Estimates, from a fitted model

# ML-estimated lattice constant a [nm]; ML-estimated formation enthalpy per atom [eV/atom]; ML-estimated melting point [K]
tetragonal Ni₄V₃P₄O₂ (space group I4/mmm), 0.565 -1.1 1600
cubic K₂.₈₂Cu₀.₁₈BiTe₃ (space group P2₁3), 1.16 -0.8 890
cubic LaK₃Te₃ (space group P2₁3), 1.01 -1.4 1200
NbFeP (space group P-62m), 0.628 -0.8 2100
tetragonal Ca₂Sr₂P₂O (space group I4/mmm), 0.450 -1.9 1800
cubic MgNi₀.₄₅Co₂.₅₅C₀.₉₀₆ (space group Pm3̄m), 0.451 -0.09 1400
ErCu2Sn (space group Fm-3m), 0.66 -0.47 1400
MgMn0.04Ni2.96C0.968 (space group Pm-3m), 0.387 -0.14 1400
Ni2Mo4C (space group Fd-3m), 1.00 -0.10 1900
Ta2S8I (space group I422), 0.96 -0.64 960
hexagonal Ta₂V₃.₁₂Si₀.₈₈ (space group P6₃/mmc), 0.499 -0.33 2300
cubic TiNb₂Mo₀.₉₉Rh₀.₀₁ (space group Im3̄m), 0.330 -0.10 2100
NbAlAu (space group P63/mmc), 0.461 -0.37 1700
Mn2TiSe6 (space group P-3m1), 0.403 -0.8 1100
tetragonal SrCo₁.₉₈Ni₀.₀₂As₂ (space group I4/mmm), 0.395 -0.62 1400
tetragonal AuNaSr₄O₈ (space group I4/mmm), 0.66 -2.2 1600